Estimates for ideal, clean interfaces

{"compound": "La(001) on TiSi2(001) (C49 structure)", "method": "surrogate r2SCAN+rVV10", "remark": "this method has passed no lab check, and failed one on pairs that react", "work of separation [J/m²]": 2.39}
{"compound": "MnIr(112)/Sb2S3(101) stack", "method": "surrogate r2SCAN+rVV10", "remark": "this method failed a lab check: work of separation", "work of separation [J/m²]": 2.22}
{"compound": "rhombohedral Al2O3(01-12)/Cu2ZnGeSe4(101) stack", "method": "surrogate r2SCAN+rVV10", "work of separation [J/m²]": 0.57}
{"compound": "CuInTe2(103)/ZnCl2(100) stack", "method": "surrogate r2SCAN+rVV10", "work of separation [J/m²]": 0.49}
{"compound": "Tc(0001)/δ-NbN(100) stack", "method": "surrogate r2SCAN+rVV10", "work of separation [J/m²]": 3.33}
{"compound": "Rb2PtS2(011)/RbHoSe2(10-14) stack", "method": "surrogate r2SCAN+rVV10", "work of separation [J/m²]": 0.36}
{"compound": "TiTe2(0001)/Sc2Si2O7(110) stack", "method": "surrogate r2SCAN+rVV10", "remark": "this method failed a lab check: work of separation", "work of separation [J/m²]": 0.3}
{"compound": "I-42m Cu2CdSiTe4(110) on Pnma ThSe2(101)", "method": "surrogate r2SCAN+rVV10", "work of separation [J/m²]": 0.47}